- Ir (111)–rock salt-structured KBr (110) interface: ML-r²SCAN+rVV10 (remark: this method failed a lab check) reversible work per unit area to separate the interface into two free surfaces 0.55 J m⁻²
- Os (0001)–SiC (10−10) (4H type) interface: ML-r²SCAN+rVV10 (remark: this method failed a lab check) reversible work per unit area to separate the interface into two free surfaces 3.58 J m⁻²
- Os(0001) on ReB2(10−10) (rhenium diboride structure): ML-r²SCAN+rVV10 (remark: this method failed a lab check) reversible work per unit area to separate the interface into two free surfaces 5.36 J m⁻²
- Zn (0001)–rock salt-structured CaO (001) interface: ML-r²SCAN+rVV10 (remark: this method failed a lab check) reversible work per unit area to separate the interface into two free surfaces 0.75 J m⁻²
- Sr (001)–rock salt-structured ZrC (110) interface: ML-r²SCAN+rVV10 (remark: this method failed a lab check) reversible work per unit area to separate the interface into two free surfaces 2.17 J m⁻²
- RuAl (110)–rutile-structured OsO2 (101) interface: ML-r²SCAN+rVV10 (remark: this method failed a lab check) reversible work per unit area to separate the interface into two free surfaces 2.99 J m⁻²
- CuAu(101) on Hf-ended SrHfO3(010) (orthorhombic perovskite structure): ML-r²SCAN+rVV10 (remark: this method failed a lab check) reversible work per unit area to separate the interface into two free surfaces 1.13 J m⁻²
- RuAl (110)–B-terminated rhombohedral MoB2-structured MoB2 (0001) interface: ML-r²SCAN+rVV10 (remark: this method failed a lab check) reversible work per unit area to separate the interface into two free surfaces 4.21 J m⁻²
- Rh(111) on ZrSiO4(100) (zircon structure): ML-r²SCAN+rVV10 (remark: this method failed a lab check) reversible work per unit area to separate the interface into two free surfaces 1.10 J m⁻²
- Ir(001) on LaGaO3(120) (orthorhombic perovskite structure): ML-r²SCAN+rVV10 (remark: this method failed a lab check) reversible work per unit area to separate the interface into two free surfaces 1.84 J m⁻²
- Bi(0001) on SnO2(101) (rutile structure): ML-r²SCAN+rVV10 (remark: this method failed a lab check) reversible work per unit area to separate the interface into two free surfaces 0.67 J m⁻²
- Nb(110) on ZrSi2(111) (C49 structure): ML-r²SCAN+rVV10 (remark: this method failed a lab check) reversible work per unit area to separate the interface into two free surfaces 3.78 J m⁻²